Rough figures, taken from calculations and perturbed at random

approximate HSE06 hybrid DFT gives Zn on In's site next to interstitial F in bixbyite In2O3 (space group Ia-3) (remark: Zn_In–F_i(+1) can rearrange into a lower defect; Zn_In–F_i(0) can rearrange into a lower defect; the host may rearrange around Zn_In–F_i(0); Zn_In–F_i can rearrange into a lower defect) a trap level Et − Ev (1+/0) of 0.38 eV.
approximate HSE06 hybrid DFT predicts that Sc on Hf's site next to Ta on Hf's site in monoclinic HfO2 (space group P21/c) has a trap level Et − Ev (0/1-) of 4.67 eV.
approximate HSE06 hybrid DFT gives Al on Zr's site next to Mg on Zr's site in monoclinic ZrO2 (space group P21/c) (remark: the host may rearrange around Al_Zr–Mg_Zr(+2); the host may rearrange around Al_Zr–Mg_Zr(+1)) a trap level Et − Ev (2+/1+) of 0.88 eV.
approximate HSE06 hybrid DFT gives substitutional Al neighboring substitutional Au in diamond cubic Si (space group Fd3̄m) a trap level Et − Ev (1+/0) of -0.02 eV.
approximate HSE06 hybrid DFT gives N on the O site neighboring Si on the Ga site in beta-Ga₂O₃ a trap level Et − Ev (1+/0) of 1.42 eV.
approximate HSE06 hybrid DFT gives S on O's site next to Sn on Si's site in alpha-quartz SiO2 (space group P3221) (remark: the host may rearrange around S_O–Sn_Si(-1)) a trap level Et − Ev (0/1-) of 5.87 eV.
approximate HSE06 hybrid DFT gives C on N's site next to Sc on Al's site in wurtzite AlN (space group P63mc) (remark: C_N–Sc_Al(+4) may not be converged) a trap level Et − Ev (4+/3+) of 0.4 eV.
approximate HSE06 hybrid DFT gives C on Al's site next to a vacancy of O in alpha-Al2O3 (space group R-3c) (remark: a lower state of C_Al–v_O(+4) may be missing; C_Al–v_O(+4) may not be converged; C_Al–v_O(+3) may not be converged; C_Al–v_O can rearrange into a lower defect) a trap level Et − Ev (4+/3+) of -0.43 eV.